NaP (P212121), As on P's site, in the growth that favours it most
functional: ML-r2SCAN with HSE06 band edges
remark: further charges may be stable
E$_{form}$ (E$_{F}$ at midgap): 0.1 eV

RbTaTe$_{2}$(10-12) surface (P6$_{3}$/mmc, #194)
functional: ML-r²SCAN
ionization potential: 3.1 eV

As$_{4}$CsRbZn$_{5}$(100) surface (Cmcm, #63)
functional: ML-r²SCAN
ionization potential: 2.6 eV

In0.875Ga0.125As/Al0.75Ga0.25As0.5Sb0.5 on InP(001)
functional: ML-HSE06+SOC
remark: this method failed a lab check
band offset CBM(Al$_{0.75}$Ga$_{0.25}$As$_{0.5}$Sb$_{0.5}$) − CBM(In$_{0.875}$Ga$_{0.125}$As): 1.1 eV

Cd$_{5}$O$_{14}$Ta$_{5}$(11-20) surface (P-3m1, #164)
functional: ML-RPBE
DFT-RPBE adsorption energy E$_{ads}$ of C: 3.3 eV

amorphous Hf-Au-H (32 at.% Au and 7 at.% H, balance Hf, 2.609 g/cc)
functional: ML-r2SCAN+rVV10
remark: a learned potential made the glass
modulus of elasticity in tension: 119 GPa

Pb$_{2}$Se$_{7}$W$_{2}$Zn (P-3m1, #164)
functional: ML-HSE06
predicted band-gap energy: 0.9 eV

Al$_{3}$Cs$_{2}$F$_{12}$Li (R-3m, #166), barium substitutional on cesium (BaCs)
functional: ML-HSE06
remark: further charges may be stable
(0/+) donor level above the valence band: 8.3 eV

cubic iron(110)/tetragonal magnesium germanium arsenide (110)
functional: ML-r2SCAN+rVV10 with HSE06 band edges
remark: this method failed a lab check
n-type Schottky barrier: 0.5 eV

InNbO4 (P2/c), (010) surface, from the bulk band edges
functional: ML-r²SCAN
ionization potential: 7.3 eV

Cs$_{2}$F$_{12}$KLu$_{3}$ (R-3m, #166)
functional: ML-r²SCAN
effective mass of electrons: 0.5 mₑ

GaInO$_{3}$(01-12) surface (R-3, #148), from the bulk band edges
functional: ML-HSE06
ionization potential: 7.4 eV

amorphous As19La36Se45
functional: ML-r2SCAN+rVV10
remark: a learned potential made the glass
modulus of elasticity in tension: 44 GPa

amorphous Zr40Sc31Ta20Mg9 oxide
functional: ML-r2SCAN+rVV10
remark: a learned potential made the glass
density: 5.6 g cm⁻³

cubic NdCd(110)/cubic rubidium oxide (111)
functional: ML-r2SCAN+rVV10
remark: this method failed a lab check
work of separation: 0.4 J/m²

CsTmZnSe3 (P21), at 300 K
functional: ML-r2SCAN+rVV10
lattice contribution to thermal conductivity in the isotopically pure limit: 1.2 W/(m·K)

Cu$_{3}$Pt/a-HfO$_{2}$ interface
functional: ML-r²SCAN
remark: a learned potential made the glass
work per unit area to separate the interface without relaxation: 1.5 J/m²

Ca$_{2}$HfP$_{9}$Sc$_{4}$Ti$_{2}$ (R-3m, #166)
functional: ML-r²SCAN
resistivity ρ at 300 K: 27 micro-ohm cm

tetragonal HfSiS(001)/orthorhombic Sr$_{2}$GeSe$_{4}$(010)
functional: ML-r2SCAN+rVV10 with HSE06 band edges
remark: this method failed a lab check
n-type Schottky barrier: 2.1 eV

two-layer NiBr$_{2}$
functional: ML-r2SCAN+rVV10
remark: this method failed a lab check
work of separation: 0.22 J/m²

Au$_{5}$Sn/InGaP$_{2}$(001) interface
functional: ML-r2SCAN with HSE06 band edges
remark: this method failed a lab check
n-type Schottky barrier: 1.0 eV

Cs2CdF2 (Ibam), (010) surface
functional: ML-r²SCAN
ionization potential: 2.5 eV

AgVAs2Se6 (P1)
functional: ML-r2SCAN+rVV10
G-modulus: 13 GPa

Hg4CdTe5 (I-4m2), (211) surface
functional: ML-RPBE
DFT-RPBE adsorption energy E$_{ads}$ of H: 0.9 eV

CuGe$_{3}$Hf$_{5}$ (P6$_{3}$/mcm, #193), Cu–Ge antisite pair, charge: 0
functional: ML-r²SCAN
energy required to interchange two atoms on nearby lattice sites: 1.1 eV

Al$_{0.25}$Ga$_{0.75}$As$_{0.5625}$P$_{0.1875}$Sb$_{0.25}$/AlAs$_{0.875}$Sb$_{0.125}$ heterojunction (substrate: AlAs$_{0.875}$Sb$_{0.125}$(110))
functional: ML-HSE06+SOC
remark: this method failed a lab check
band offset CBM(AlAs$_{0.875}$Sb$_{0.125}$) − CBM(Al$_{0.25}$Ga$_{0.75}$As$_{0.5625}$P$_{0.1875}$Sb$_{0.25}$): -0.1 eV

As$_{2}$BK$_{3}$ (C2/c, #15), oxygen substitutional on arsenic (OAs)
functional: ML-r2SCAN+rVV10 with HSE06 band edges
remark: further charges may be stable
(-/0) acceptor level above the valence band: 2.1 eV

amorphous In-N (23 at.% N, balance In, 2.637 g/cc)
functional: ML-r2SCAN+rVV10
remark: a learned potential made the glass
modulus of elasticity in tension: 84 GPa

amorphous Si95Mg5 oxynitride with 21% N
functional: ML-r²SCAN
remark: a learned potential made the glass
energy of formation (E$_{form}$): -2.4 eV/atom

CuRbSe$_{4}$Y$_{2}$ (Cmcm, #63)
functional: ML-r2SCAN+rVV10
predicted band-gap energy: 1.1 eV

Ga$_{2}$Sb$_{3}$Y (P6$_{3}$/mmc, #194)
functional: ML-r²SCAN
ħω_p: 2.3 eV

AsBiGaS$_{4}$(111) surface (I-43m, #217)
functional: ML-r²SCAN
r2SCAN-calculated adsorption energy E$_{ads}$ for H$_{2}$O: -0.7 eV